formula	symmetry	system	method	remark	result
amorphous Si78La22 oxide	-	-	ML-r²SCAN	a learned potential made the glass	formation energy -3.1 eV per atom
CaTbOsCoSi4(201)	P21/m	-	ML-r²SCAN	-	work function Φ 3.9 eV
LaCrO4Br	P21/c	-	ML-r²SCAN+U	-	rigidity modulus 21 GPa
LaRu2(100) (Fd-3m)/RuSb2(110) (Pnnm) stack	-	-	ML-r²SCAN+rVV10	this method failed a lab check	interface separation energy 2.7 J/m^2
MoNi4/Ga2AsSb(110) stack	-	-	ML-r²SCAN	-	specific interfacial energy 0.6 J/m^2
Hf3InN2	P63/mmc	-	ML-r²SCAN	-	unscreened plasma frequency 3.1 eV
KCl(100) (Fm-3m) on top of ZnAl2S4(111) (Fd-3m), fit 2	-	-	ML-r²SCAN+rVV10 with HSE06 band edges	-	VBO (film − the substrate) -2.4 eV
YPdGe2	P21/m	-	ML-r²SCAN	-	rigidity modulus 37 GPa
IrSbH6	C2	-	ML-r²SCAN+rVV10	-	electron effective mass m* 0.5 m_0
AgHf on amorphous ZrO2	-	-	ML-r²SCAN	a learned potential made the glass; this method failed a lab check	effective work function (EWF) 3.7 eV
amorphous Fe50Si50 oxide	-	-	ML-r²SCAN+rVV10	a learned potential made the glass	E-modulus 67 GPa
Ho(SeO3)F	P21/c	-	ML-r²SCAN and HSE06	-	optical permittivity ε_opt 3.3
Ga2Se3(010) (Cc)/YScO3(001) (Pnma) stack	-	-	ML-r²SCAN+rVV10	this method failed a lab check	interface separation energy 1.2 J/m^2
AgLiTe4(10-1)	P2/m	-	ML-r²SCAN+rVV10	-	work function Φ 5.0 eV
C (carbon)	P63/mmc	dilute point defect O_C	ML-r²SCAN+rVV10	-	enthalpy of solution from the pure element 3.2 eV
Na5Mo2F13	C2/m	-	ML-HSE06	-	estimated energy band gap 2.7 eV
CaNbAlPt	P-1	-	ML-r²SCAN	-	rigidity modulus 38 GPa
β-Al1.25Ga0.75O3/β-Al0.5In0.25Ga1.25O3 on β-In2O3(001)	-	-	an ML model of a dielectric-dependent hybrid with spin–orbit coupling	this method failed a lab check	CBO (second layer − the first layer) -0.7 eV
Ru with Zr in solid solution (700 K)	-	-	ML-r²SCAN	-	ΔG_seg (bulk → GB) -0.6 eV
Lu2GeO5	P21/c	(102) surface, from the bulk band edges	ML-r²SCAN	-	ionisation energy 7.0 eV
film of crystalline Zr3MoN4 on HfO2	-	-	ML-r²SCAN	a learned potential made the glass	unrelaxed work of separation 2.3 J/m^2
KNbO3/La0.5Y0.5ScO3 on Ba0.5Sr0.5ZrO3(001)	-	-	an ML model of a dielectric-dependent hybrid with spin–orbit coupling	this method failed a lab check	CBO (second layer − the first layer) 3.0 eV
Au(100) (Fm-3m)/RbIO3(11-20) (R3m)	-	-	ML-r²SCAN+rVV10 with HSE06 band edges	this method failed a lab check	electron Schottky barrier 1.2 eV
Bi(0001) on Hf-ended SrHfO3(101) (orthorhombic perovskite structure)	-	-	ML-r²SCAN+rVV10 with HSE06 band edges	-	electron Schottky barrier 3.2 eV
non-crystalline Te0.56Ge0.35As0.09	-	-	ML-r²SCAN+rVV10	a learned potential made the glass	dens. 5.4 g/cm³
Sn(110) (I41/amd)/Nb5Ge3(110) (I4/mcm) stack, fit 3	-	-	ML-r²SCAN+rVV10	this method failed a lab check	interface separation energy 2.8 J/m^2
Lu2O3(110) (Ia-3) on top of KI(110) (Fm-3m)	-	-	ML-r²SCAN+rVV10 with HSE06 band edges	-	VBO (film − the substrate) -0.3 eV
Zn2Mg(BO3)2	R-3m	Be on B's site, in the growth that favours it most	ML-r²SCAN with HSE06 band edges	further charges may be stable	ΔH_f (E_F = E_VBM + E_g/2) 0.9 eV
NbRu2Pd(101)	P4/mmm	-	an ML model of the study of adsorption in HSE06 (starting from r²SCAN's structures)	-	E_ads(S) from HSE06 -2.9 eV
BaCd2Sn2O7(310)	P42/mnm	-	ML-r²SCAN	-	ionisation energy 5.6 eV
MgIrTaO6	P42nm	-	ML-r²SCAN	-	formation energy -2.2 eV per atom
YH2 on 6H-SiC(0001)	-	-	ML-r²SCAN with HSE06 band edges	this method failed a lab check	electron Schottky barrier 0.7 eV